Surrogate-model predictions for known or invented materials (not simulated directly)

Zr2NiCu (space group P4/mmm) by ML-DFT-r2SCAN => Poisson ratio 0.39